Machine-learning estimates, not calculations

* film of Al (001) on LaAlO3 (11−20): ML-r2SCAN+rVV10 (remark: this method failed a lab check: a work of adhesion's change between two substrates) interfacial cleavage energy 1.33 J/m2
* P63/mmc ScTe(10-13) on C2/m Ni3Sn4(001): ML-r2SCAN+rVV10 work of separation (WoS) 1.85 J/m2